At the ML model of the study of a defect (r2SCAN+rVV10, against HSE06's band edges) level, Hf replacing Bi in Bi$_{3}$MnS$_{6}$ (P2$_{1}$/m, no. 11) (remark: further charges may be stable) shows a defect's formation energy in mid-gap, under the growth that favours it of 0.35 eV.